Estimates from a network trained on simulations for possibly hypothetical materials (not simulated directly):

Compound  Symmetry  System  Method  Remark  Result
ZnxMg1−xSe (x = 0.75)–HgxMg1−xS (x = 0.0625) heterointerface, strained to GaAs (001)  -  -  ML-HSE06+SOC  this method failed a lab check  conduction-band edge of Hg0.0625Mg0.9375S above that of Zn0.75Mg0.25Se 0.08 eV
platinum  -  dilute limit of Ni doping  ML-r2SCAN meta-GGA  -  heat of solution ΔH_sol from the pure element -0.39 eV
Ra3NO6  R3, #146  (10-17) facet  ML-r2SCAN meta-GGA  -  surface energy γ 0.34 J m-2
IrPt15Se16  Fmmm, #69  (013) facet  ML-r2SCAN meta-GGA  -  surface energy γ 0.83 J m-2
indium antimonate  P2/m, #10  -  ML-DD-r2SCANH with spin-orbit coupling  -  estimated energy gap 3.65 eV
Ge–Si1−xGex (x = 0.0625) heterointerface, strained to Si0.25Ge0.75 (001)  -  -  ML-HSE06+SOC  this method failed a lab check  valence-band edge of Ge above that of Si0.9375Ge0.0625 0.62 eV
H21C22N2O9  P21  (11-2) surface  ML-r2SCAN+rVV10  -  surface energy γ 0.18 J m-2
CaY2S4  Pnma  Zr on Y's site  ML-r2SCAN with HSE06 band edges  further charges may be stable  trap level Et − Ev (+1/0) 2.21 eV